Machine-learning estimates (not simulated directly)

Crystal & Space group & Case & Method & Remark & Result \\
\hline
AgNbO$_3$/Ba$_{0.5}$Ca$_{0.5}$Hf$_{0.25}$Ti$_{0.75}$O$_3$, pseudomorphic on SrSnO$_3$(001) & - & - & an ML model of a dielectric-dependent hybrid with spin–orbit coupling & this method failed a lab check & electron barrier from the first layer into the second 0.59 eV \\
chalcopyrite As$_2$BeGe & - & magnesium-on-beryllium substitution, growth conditions most conducive to defect formation & ML-r²SCAN with HSE06 band edges & further charges may be stable & formation energy with Fermi level in mid gap 0.67 eV \\
Rh$_2$Ru & No. 139 & (213) surface plane & ML-DFT-r2SCAN & - & surface energy 2.68 J/m² \\
As$_4$Ga$_3$In & No. 215 & interstitial zinc atom, growth conditions most conducive to defect formation & ML-r²SCAN with HSE06 band edges & further charges may be stable & formation energy with Fermi level in mid gap 1.73 eV \\
Co$_{0.61}$Nb$_{0.22}$Ga$_{0.17}$ glass & - & - & ML-DFT-r2SCAN & a learned potential made the glass & density 8.77 g/cm³ \\
GaAlTa2O8 & I-4 & (101) surface & ML-DFT-r2SCAN & - & surface energy 1.26 J/m² \\
Sr$_{0.5}$Ca$_{0.5}$TiO$_3$/K$_{0.5}$Ag$_{0.5}$NbO$_3$, pseudomorphic on PrScO$_3$(001) & - & - & an ML model of a dielectric-dependent hybrid with spin–orbit coupling & this method failed a lab check & hole barrier from the first layer into the second -0.14 eV \\
largely disordered Al3Y on amorphous HfO2 with 2 O/nm² between them & - & - & ML-DFT-r2SCAN & a learned potential made the glass; this method failed a lab check & effective work function 3.50 eV \\